Surrogate-model predictions

crystal	functional	remark	result
I4/mmm In(101) on P4mm BaTiO3(100)	ML-predicted r²SCAN+rVV10	this method failed a lab check: work of separation	work of separation (WoS) 0.7 J/m2
Re (0001) coating on OsO₂ (110)	ML-predicted r²SCAN+rVV10	this method has passed no lab check, and failed one on pairs that react	interfacial cleavage energy 2.9 J/m2